amorphous Si76Ni24 oxynitride with 29% N by ML-r2SCAN+rVV10 (remark: a learned potential made the glass) -> density 2.95 g/cm³
amorphous Ti69Y31 oxynitride with 50% N by ML-r2SCAN+rVV10 (remark: a learned potential made the glass) -> density 4.52 g/cm³